Learned estimates of DFT results for possibly hypothetical materials (not first-principles results).

According to ML-r²SCAN+U, NiWSiO6 [P-1] has a density-of-states mass of conduction electrons of 8.0 m0.

At the ML-r²SCAN+U+rVV10 shifted to the HSE06 gap level, trigonal CdPtI6 [P-31m] shows an ideal solar cell efficiency η (thickness L = 0.5 μm, direct absorption) of 23.5 %.